Estimates, from a fitted model

# ML-estimated thermal conductivity [W/(m K)]; ML-estimated Debye characteristic temperature [K]; ML-estimated highest phonon frequency [cm⁻¹]
MnAsO 5.4 310 480
Ca(HS)$_2$ 7.1 280 2894
Mg$_{0.98}$Zn$_{0.02}$O 27.9 920 472
Zn$_{0.95}$Be$_{0.05}$Se 7.4 280 360
Cd$_{0.2}$Mn$_{0.8}$Se 2.59 190 220
NaLu(WO$_4$)$_2$ 2.85 320 924
Rb$_2$Ru$_6$O$_{13}$ 3.25 340 757
ScBr2 (space group Pnna) 1.93 180 270